Rough figures, taken from calculations and perturbed at random

compound	space group	case	theory	result
BeO	P63mc	mobile interstitial Mo [+2], wurtzite, unpaired electrons: 2	approximate HSE06	migration barrier (within the (0 0 1) plane) 1.61 eV
HfO2	Pca21	N substituting for O in the first coordination shell of one Sr atom in place of a host Hf atom	approximate HSE06	position of the +1/0 level above the VBM 1.91 eV